Calculated results with some random noise added

Formula; Symmetry; System; Theory; Remark; Result
bcc W; -; Mn_W + V_W complex; approximate r2SCAN; -; migration barrier (in all three dimensions) 2.46 eV
zinc-blende AlAs; -; N(i)^-1; approximate HSE06; -; long-range migration barrier (in all three dimensions) 1.8 eV
zinc-blende CdTe; -; interstitially diffusing Ag in charge state +1; approximate HSE06; -; activation energy for migration (in all three dimensions) 0.01 eV
Sc2O3; Ia-3; Mo migration by the interstitial mechanism, bixbyite, charge +2, unpaired electrons: 2; approximate r2SCAN; -; hopping barrier for long-range diffusion (in all three dimensions) 2.38 eV
GaSb; F-43m; magnesium hopping via vacancies, zinc-blende, on Ga's site, paired with a vacancy of Ga, charge -4; approximate HSE06; "The guest and the vacancy have formal charges of one sign, so they may repel, and be kept together only by the definition; In r2SCAN a form with the empty site further from the guest, or the host further rearranged, lies up to 0.1 eV below the lowest compact form; The r2SCAN search in 128 sites also met a path whose top is at only about 1.6 eV"; migration barrier (in all three dimensions) 1.75 eV
Pt; Fm-3m; W_Pt-V_Pt pair, fcc; approximate r2SCAN; -; rate-limiting migration barrier (in all three dimensions) 2.64 eV
bixbyite indium(III) oxide; -; migration of the vanadium interstitial, q=+3, unpaired electrons: 2; approximate r2SCAN meta-GGA; -; three-dimensional migration energy 1.64 eV
HfSiO4; -; interstitial S atoms carrying total charge +2, zircon-type; approximate HSE06; -; migration energy (along [0 0 1]) 1.9 eV
BN; F-43m; interstitial Hf in charge state +2, zinc-blende; approximate r2SCAN; -; activation energy for migration (in all three dimensions) 3.98 eV
La2O3; -; +3 state of mobile interstitial B, hexagonal; approximate r2SCAN; The lowest form's or the saddle's largest moves, in the smaller cell and then in HSE06, add up to over 0.8 Å, so HSE06's value is less sure; migration energy (within the (0 0 1) plane) 1.32 eV
bulk 2H-MoS2; -; interstitial Ar in the 0 charge state; approximate r2SCAN; r2SCAN's barrier changed by -0.35 eV from the smaller supercell to the larger, so it may not be converged in the cell's size; migration barrier (within the (0 0 1) plane) 1.86 eV
TaC; Fm-3m; vacancy-mediated tungsten diffusion, rock-salt, on Ta's site, paired with a vacancy of Ta; approximate r2SCAN; -; long-range migration barrier (in all three dimensions) 5.25 eV
Si; Fd-3m; Ge migration by the interstitial mechanism, diamond-cubic, charge 0; approximate r2SCAN; -; migration enthalpy (in all three dimensions) 0.73 eV
WS2; P63/mmc; chromium migration by the interstitial mechanism, bulk 2H, charge +1, unpaired electrons: 5; approximate HSE06; -; migration enthalpy (within the (0 0 1) plane) 0.44 eV
LaAlO3; -; +1 state of interstitial H, rhombohedral; approximate HSE06; -; migration barrier (in all three dimensions) 0.06 eV
ZnS; F-43m; migration of interstitial molybdenum, zinc-blende, charge +3, unpaired electrons: 3; approximate HSE06; -; migration energy (in all three dimensions) 1.72 eV
fcc Ni; -; N interstitial; approximate r2SCAN; -; migration enthalpy (in all three dimensions) 1.03 eV
Al2O3; -; Ta interstitial in the +5 charge state, θ-phase; approximate HSE06; "r2SCAN's barrier changed by +0.77 eV from the smaller supercell to the larger, so it may not be converged in the cell's size; In r2SCAN a form with the displaced host atom further from the guest, or the host further rearranged, lies up to 0.3 eV below the lowest compact form; The r2SCAN search in 240 sites also met a path whose top is at only about 2.1 eV"; rate-limiting migration barrier (along [0 1 0]) 2.45 eV
SiC; -; Mn_int^+1, 3C; approximate r2SCAN; "At the highest saddle the closed shell isn't the lowest electronic state; If the spin changes on the way, to 4 unpaired electrons, the barrier in r2SCAN could be as low as 2.45 eV; If the spin changes on the way, to 4 unpaired electrons, the barrier in HSE06 could be as low as 2.24 eV; If the spin changes on the way, to 2 unpaired electrons, the barrier in r2SCAN in the smaller cell could be as low as 3.25 eV"; diffusion barrier (in all three dimensions) 4.26 eV
InGaZnO4; P2/m; Br migration by the interstitial mechanism, ordered crystalline, charge +1; approximate r2SCAN; -; migration enthalpy (along [0 1 0]) 1.29 eV
GeO2; P42/mnm; mobile interstitial Co [+2], rutile, unpaired electrons: 1; approximate r2SCAN; "By the program's test, r2SCAN's top is a crossing of two electronic states, and not a smooth saddle; If the spin changes on the way, to 3 unpaired electrons, the barrier in r2SCAN could be as low as 0.66 eV; If the spin changes on the way, to 3 unpaired electrons, the barrier in HSE06 could be as low as 0.41 eV"; rate-limiting migration barrier (along [0 0 1]) 1.18 eV
monoclinic ZrO2; -; +4 state of the Hf interstitial; approximate HSE06; -; long-range migration barrier (along [1 0 0]) 2.22 eV
BAs; -; mobile interstitial Mg in charge state +2, zinc-blende; approximate r2SCAN; -; migration barrier (in all three dimensions) 2.11 eV
SiO2; P3221; sulfur migration by the vacancy mechanism, α-quartz, on O's site, paired with a vacancy of O, charge 0; approximate r2SCAN; At the highest saddle the closed shell isn't the lowest electronic state; migration enthalpy (along [0 0 1]) 5.48 eV